These calculated values have been blurred a little, so none is exact

compound  case  method  remark  result
monoclinic HfO2  first-neighbour pair formed by the Sn_Hf substitutional defect and a single Ca atom replacing Hf  approximate HSE06  the host may rearrange around Ca_Hf–Sn_Hf(0); the host may rearrange around Ca_Hf(0)  reaction energy gain for Ca_Hf(0) + Sn_Hf(0) → Ca_Hf–Sn_Hf(0) 0.11 eV
rutile GeO2  one Si atom in place of a host Ge atom in the first coordination shell of the V_O defect  approximate HSE06  -  charge-neutral pair binding energy 0.1 eV
α-quartz SiO2  F_O substitutional defect and a single B atom replacing Si side by side  approximate HSE06  -  Fermi-level-dependent binding energy at mid-gap 3.09 eV
beta-Ga2O3  complex of In substituting for Ga and Mg on the Ga site  approximate HSE06  -  defect-pair binding energy for In_Ga(0) + Mg_Ga(-1) → In_Ga–Mg_Ga(-1) 0.46 eV
4H-SiC  first-neighbour pair formed by F occupying one C site and As at a site normally held by Si  approximate HSE06  -  reaction energy gain for As_Si(+1) + F_C(+1) → As_Si–F_C(+2) 1.04 eV
diamond cubic Si  S on the Si site beside P at a Si site  approximate HSE06  -  binding energy with the Fermi level at the conduction band's bottom 1.11 eV
crystalline InGaZnO4, with Ga and Zn ordered in rows  N occupying one O site and an extra H atom between lattice sites on neighbouring sites  approximate HSE06  -  binding energy (positive if they attract) (N_O(-1) + H_i(+1) → N_O–H_i(0)) 1.57 eV
α-Al2O3  lanthanum in place of one aluminum atom paired with a Si_Al substitution  approximate HSE06  some electrons of La_Al–Si_Al(-3) may be the host's own; some electrons of Si_Al(-3) may be the host's own  association energy for La_Al(0) + Si_Al(-3) → La_Al–Si_Al(-3) 1.25 eV